Machine-learning estimates, not calculations

LaSn<sub>3</sub>(110) covered by Nb<sub>3</sub>Si<sub>2</sub>(110); ML-predicted r2SCAN+rVV10; W<sub>sep</sub>: 2.96 J m-2
NaScO<sub>2</sub>(10-14) covered by ScRh<sub>3</sub>(110); ML-predicted r2SCAN+rVV10 (remark: this method failed a lab check: work of separation); W<sub>sep</sub>: 1.02 J m-2
Cmcm ZrSi(001) on P63/mmc Ti2GaN(0001); ML-predicted r2SCAN+rVV10; W<sub>sep</sub>: 3.93 J m-2
P4/mcc NbTe4(100) on R-3m KErS2(10-14); ML-predicted r2SCAN+rVV10 (remark: this method failed a lab check: work of separation); W<sub>sep</sub>: 0.37 J m-2
Fm-3m HgF2(111) on Fm-3m SrF2(111); ML-predicted r2SCAN+rVV10; W<sub>sep</sub>: 1.17 J m-2
Ta<sub>2</sub>Ni(110) covered by Co<sub>2</sub>MnSn(111); ML-predicted r2SCAN+rVV10; W<sub>sep</sub>: 5.41 J m-2
Ti(0001)/rutile-type TiO<sub>2</sub>(110); ML-predicted r2SCAN+rVV10 (remark: this method failed a lab check: a work of adhesion's change between two substrates); W<sub>sep</sub>: 3.76 J m-2
SnF<sub>4</sub>(001) covered by K<sub>3</sub>As(0001); ML-predicted r2SCAN+rVV10; W<sub>sep</sub>: 1.42 J m-2